Neural-network predictions for known or invented materials:

| formula | space group | functional | remark | result |
|---|---|---|---|---|
| tetragonal Th₂Ag₃ZnSi₄ (thorium silver zinc silicide) | #115 | ML-r²SCAN | - | plasmonic quality −ε1/ε2 at 633 nm 0.00 |
| monoclinic Sm₂AlGe₂ (samarium aluminum germanide) | #12 | ML-r²SCAN | - | interband ε2 (1 eV) 25.3 |
| cadmium(0001) on top of spinel-structured zinc gallate (001) | - | ML-r²SCAN+rVV10 | this method failed a lab check | work of adhesion (at most twice the metal's surface energy) 0.78 J/m² |
| hexagonal Nb₂Mn₃Ti intermetallic | #194 | ML-r²SCAN | - | density 7.48 g/cm³ |
| tetragonal AsTeO₄Br | #139 | ML-r²SCAN with spin–orbit coupling | - | conduction spin splitting coefficient α 0.0000 eV Å |
| cubic disodium chromate | #227 | ML-r²SCAN shifted to the HSE06 gap | - | refractive index at long wavelengths 1.91 |
| MgCoP4 | I4/mcm | ML-r²SCAN | - | states at Fermi level 0.342 per eV per atom |
| AuScTe2 | R3m | ML-r²SCAN+rVV10 and r²SCAN | - | largest longitudinal g 93 mV m/N |
| tetragonal FePt₅Ni intermetallic | #123 | ML-r²SCAN | - | highest plasma frequency 5.79 eV |
| monoclinic BaYAuS₃ (barium yttrium gold sulfide) | #9 | ML-r²SCAN | - | vibrational free energy (600 K) -181 meV/atom |
| tetragonal Ti₄CuGa₅ intermetallic | #83 | ML-r²SCAN | - | absorption of a small sphere in water (400 to 700 nm) 13.9 μm²/μm³ |
| triclinic K₄OIBr | #1 | ML-r²SCAN+rVV10 shifted to the HSE06 gap | - | birefringence at long wavelengths 0.0160 |